cubic CdSe(110) deposited on SnO2(100) | ML-r²SCAN+rVV10 with HSE06 band edges | valence offset (film less substrate): 2.24 eV
InAlAs2(001)–YIn3 interface | ML-DFT-r2SCAN | interface energy: 0.14 J/m²